These calculated values have been blurred a little, so none is exact

formula & case & functional & result \\
\hline
polar orthorhombic hafnium oxide & Al hopping between interstitial positions, +1 charge state & approximate r2SCAN & migration barrier along [0 0 1] 2.62 eV \\
diamond cubic silicon & Se substitutional neighboring a Ni interstitial defect & approximate HSE06 & complex binding energy (isolated defects minus complex) for neutral pair from neutral constituents -0.3 eV \\